Estimated by a model fitted to DFT

Crystal, Symmetry, Case, Theory, Remark, Result
cubic Y2O3, Ia-3, Sc on Y's site next to interstitial Y, surrogate HSE06, shallow levels aren't counted, charge-state transition level (+3/+2) referenced to the VBM 4.12 eV
4H-SiC, -, P_C-Cu_i, surrogate HSE06, shallow levels aren't counted, charge-state transition level (+2/0) referenced to the VBM 2.13 eV
2H-WS2, P6_3/mmc, C_W-In_W, ML-estimated HSE06, shallow levels aren't counted, charge-state transition level (-1/-2) referenced to the VBM 0.6 eV
monoclinic ZrO2, P21/c, Ba on Zr's site next to Li on Zr's site, surrogate HSE06, shallow levels aren't counted, charge-state transition level (-3/-5) referenced to the VBM 2.71 eV
hafnium oxide HfO2, Pca2_1, V_Hf-N_i, surrogate HSE06, shallow levels aren't counted, charge-state transition level (+2/+1) referenced to the VBM 1.16 eV
sinoite (Si2N2O), -, Ag_Si-Cu_Si, ML-predicted HSE06, shallow levels aren't counted, charge-state transition level (-2/-3) referenced to the VBM 3.26 eV
sapphire (Al2O3), -, Li_Al-Cr_i, ML-estimated HSE06, shallow levels aren't counted, charge-state transition level (+3/+2) referenced to the VBM 0.27 eV
hexagonal La2O3, P-3m1, Ga_O-V_O, estimated HSE06, shallow levels aren't counted, charge-state transition level (-1/-2) referenced to the VBM 4.6 eV
β-Ga2O3, C2/m, Se_O-O_i, ML-predicted HSE06, shallow levels aren't counted, charge-state transition level (0/-2) referenced to the VBM 3.27 eV
α-quartz SiO2, P3221, Ba on Si's site next to C on O's site, surrogate HSE06, shallow levels aren't counted, charge-state transition level (-1/-2) referenced to the VBM 5.91 eV
rutile SnO2, -, In_Sn-Se_O, estimated HSE06, shallow levels aren't counted, charge-state transition level (+1/-1) referenced to the VBM 1.55 eV
bixbyite In2O3, -, V_O-K_i, ML-predicted HSE06, shallow levels aren't counted, charge-state transition level (+2/+1) referenced to the VBM 2.33 eV